{"formula": "BeSe5Zn4", "sg": "#8", "case": "evaluated at temperature T = 300 K", "xc": "ML-r2SCAN meta-GGA", "upper cut-off frequency enclosing 90% of the integrated spectral thermal conductivity κ(ω) [cm^-1]": 94}